Predictions of a model fitted to DFT for possibly hypothetical materials (not first-principles results):

Compound; Space group; System; Functional; Remark; Result
Zn9Mg3Te4Se8; No. 1; temperature: 300; ML-DFT (r2SCAN); -; mean lattice thermal conductivity with one isotope of each element at 300 K by the Boltzmann equation in r2SCAN 8.7 W/(m K)
SnMn2CaO6; No. 146; at 300 K; ML-r²SCAN+U; -; isotopically pure lattice thermal conductivity 7.4 W/(m K)
Al3Au; Pm-3m; (100) surface; ML-DFT (r2SCAN); -; surface energy 0.95 J/m²
amorphous Ge23.1Sr13.1Mg2.3O61.5; -; -; an ML model of a learned potential; -; density 3.94 g/cm³
Hf3Si on top of a-SiO2; -; -; ML-DFT (r2SCAN); "a learned potential made the glass; this method failed a lab check"; effective work function 3.80 eV
amorphous B22.6Ge10.7Mg3.4Si1.5O61.8; -; -; ML-DFT (r2SCAN); a learned potential made the glass; static dielectric constant 4.76
amorphous Zr30.7Ti2.7O66.7; -; -; ML-DFT (r2SCAN); a learned potential made the glass; static dielectric constant 24.4
F-43m ErNiSb(110) on F-43m InP(110); -; -; ML-r²SCAN+rVV10 with HSE06 band edges; 4f levels left out; valence offset (film less substrate) 1.08 eV
BaTl4I6; No. 167; -; ML-r²SCAN+rVV10; -; shear modulus 7.3 GPa
C7H4N4S; No. 14; -; ML-r²SCAN+rVV10; -; hole mass 5.3 m_e
NiTiB2O6; No. 164; -; ML-r²SCAN, quasi-harmonic to first order; -; mean linear thermal expansion at 300 K by r2SCAN 6.7 10⁻⁶/K
InAlAs2(001) with a ZrCr2 overlayer; -; -; ML-DFT (r2SCAN); -; interface energy -0.02 J/m²